ML-DFT-r2SCAN predicts that the ScZn–Ga₂AsSb(110) interface has an interface energy of -0.53 J/m².

ML-DFT-r2SCAN predicts that the neutral point defect V_O in CaGeO₃ (space group Pbca) (O-rich) has a formation energy of 3.55 eV.

ML-DFT-r2SCAN predicts that CaTl₂Br₈ (space group Cmce) has a static dielectric constant of 8.5.

ML-r2SCAN+rVV10 gives monolayer MoSSe (S side down) on Mo(110) a unrelaxed work of separation of 1.95 J/m².